Estimates for ideal, clean interfaces

Task: estimate the ML-r2SCAN+rVV10 result for Fd-3m LiZn(111) on Pmn21 TaIrTe4(001).
Answer: work of separation 0.78 J m⁻²

Q: What does ML-r2SCAN+rVV10 give for the Mg(0001)/ZrN(001) interface (remark: this method has passed no lab check, and failed one on pairs that react)?
A: The work of separation is 1.29 J m⁻².

Task: estimate the ML-r2SCAN+rVV10 result for hexagonal NiSb(0001) grown on monoclinic Cu2GeSe3(010) (remark: this method failed a lab check: work of separation).
Answer: work of separation 2.08 J m⁻²

Task: estimate the ML-r2SCAN+rVV10 result for the Ru(0001)/α-silicon nitride-type Si3N4(10−10) interface (remark: this method failed its lab check).
Answer: work of separation 2.8 J m⁻²

Q: What does ML-r2SCAN+rVV10 give for fcc Au(111) grown on antiperovskite Na3OCl(100) (remark: this method failed a lab check: work of separation)?
A: The work of separation is 0.94 J m⁻².

Task: estimate the ML-r2SCAN+rVV10 result for orthorhombic ZrGe2(010) grown on NaCl-type LuN(100) (remark: this method failed a lab check: work of separation).
Answer: work of separation 1.41 J m⁻²

Q: What does ML-r2SCAN+rVV10 give for cubic GaN(100) grown on cubic InSb(110)?
A: The work of separation is 2.29 J m⁻².

Q: What does ML-r2SCAN+rVV10 give for rhombohedral RbErS2(0001) grown on tetragonal CuInSe2(110)?
A: The work of separation is 0.25 J m⁻².

Task: estimate the ML-r2SCAN+rVV10 result for P63/mcm Zr5Al3C(10-11) on Pnma BaCu2Se2(001) (remark: this method failed a lab check: work of separation).
Answer: work of separation 3.18 J m⁻²

Task: estimate the ML-r2SCAN+rVV10 result for triclinic Nb2Se9(001) grown on defect chalcopyrite ZnAl2Te4(100).
Answer: work of separation 0.22 J m⁻²

Task: estimate the ML-r2SCAN+rVV10 result for cubic LuRh2(100) grown on cubic GaP(110) (remark: this method failed a lab check: work of separation).
Answer: work of separation 2.59 J m⁻²

Q: What does ML-r2SCAN+rVV10 give for C2/m TaSb2(20-1) on Fm-3m SrO(100) (remark: this method failed a lab check: work of separation)?
A: The work of separation is 0.59 J m⁻².